Properties predicted by machine learning (not simulated directly)

amorphous ZrO2 with an AlLu overlayer, with 4.5 interfacial O atoms per nm² / ML-DFT (r2SCAN) (remark: a learned potential made the glass; this method failed a lab check) / effective work function (EWF): 3.50 eV
amorphous HfO2 with a Ga3Si overlayer / ML-DFT (r2SCAN) (remark: a learned potential made the glass; this method failed a lab check) / effective work function (EWF): 3.85 eV
AlMo on amorphous HfO2 / ML-DFT (r2SCAN) (remark: a learned potential made the glass; this method failed a lab check) / effective work function (EWF): 3.59 eV
amorphous Al2O3 with a Ca overlayer, with 2 interfacial O atoms per nm² / ML-DFT (r2SCAN) (remark: a learned potential made the glass; this method failed a lab check) / effective work function (EWF): 3.21 eV
crystalline Y3Pt on amorphous HfO2 with 4.5 O/nm² between them / ML-DFT (r2SCAN) (remark: a learned potential made the glass; this method failed a lab check) / effective work function (EWF): 3.36 eV
amorphous HfO2 with a PtTa overlayer, with 4.5 interfacial O atoms per nm² / ML-DFT (r2SCAN) (remark: a learned potential made the glass; this method failed a lab check) / effective work function (EWF): 4.48 eV
amorphous Al2O3 with a Ta3Lu overlayer / ML-DFT (r2SCAN) (remark: a learned potential made the glass; this method failed a lab check) / effective work function (EWF): 3.52 eV
amorphous HfO2 with a Pd overlayer, with 4.5 interfacial O atoms per nm² / ML-DFT (r2SCAN) (remark: a learned potential made the glass; this method failed a lab check) / effective work function (EWF): 5.94 eV
amorphous Al2O3 with a crystalline Ti3TaC4 overlayer / ML-DFT (r2SCAN) (remark: a learned potential made the glass; this method failed a lab check) / effective work function (EWF): 4.28 eV
ZrSi on amorphous HfO2 / ML-DFT (r2SCAN) (remark: a learned potential made the glass; this method failed a lab check) / effective work function (EWF): 3.61 eV
amorphous ZrO2 with a La overlayer / ML-DFT (r2SCAN) (remark: a learned potential made the glass; this method failed a lab check) / effective work function (EWF): 3.60 eV
amorphous HfSiO4 with a Ni3Mn overlayer / ML-DFT (r2SCAN) (remark: a learned potential made the glass; this method failed a lab check) / effective work function (EWF): 4.49 eV
largely disordered Ca3Al on amorphous Al2O3 / ML-DFT (r2SCAN) (remark: a learned potential made the glass; this method failed a lab check) / effective work function (EWF): 3.13 eV
amorphous Al2O3 with a Ni3Mo overlayer / ML-DFT (r2SCAN) (remark: a learned potential made the glass; this method failed a lab check) / effective work function (EWF): 4.40 eV
amorphous ZrO2 with a Co3W overlayer / ML-DFT (r2SCAN) (remark: a learned potential made the glass; this method failed a lab check) / effective work function (EWF): 4.30 eV
amorphous SiO2 with a Rh3Ni overlayer / ML-DFT (r2SCAN) (remark: a learned potential made the glass; this method failed a lab check) / effective work function (EWF): 4.63 eV
amorphous ZrO2 with a crystalline NbWC2 overlayer / ML-DFT (r2SCAN) (remark: a learned potential made the glass; this method failed a lab check) / effective work function (EWF): 4.10 eV
amorphous SiO2 with an AuBa overlayer / ML-DFT (r2SCAN) (remark: a learned potential made the glass; this method failed a lab check) / effective work function (EWF): 2.86 eV
amorphous HfO2 with a crystalline W3ZrC4 overlayer, with 4.5 interfacial O atoms per nm² / ML-DFT (r2SCAN) (remark: a learned potential made the glass; this method failed a lab check) / effective work function (EWF): 4.06 eV
amorphous HfO2 with a PdV overlayer / ML-DFT (r2SCAN) (remark: a learned potential made the glass; this method failed a lab check) / effective work function (EWF): 4.13 eV
amorphous HfO2 with a Zr3Ru overlayer / ML-DFT (r2SCAN) (remark: a learned potential made the glass; this method failed a lab check) / effective work function (EWF): 3.49 eV
amorphous ZrO2 with a Hf3Sn overlayer, with 4.5 interfacial O atoms per nm² / ML-DFT (r2SCAN) (remark: a learned potential made the glass; this method failed a lab check) / effective work function (EWF): 3.61 eV
amorphous ZrO2 with a largely disordered Ba3Pt overlayer / ML-DFT (r2SCAN) (remark: a learned potential made the glass; this method failed a lab check) / effective work function (EWF): 3.48 eV
amorphous HfSiO4 with a largely disordered Y3Ti overlayer, with 2 interfacial O atoms per nm² / ML-DFT (r2SCAN) (remark: a learned potential made the glass; this method failed a lab check) / effective work function (EWF): 3.66 eV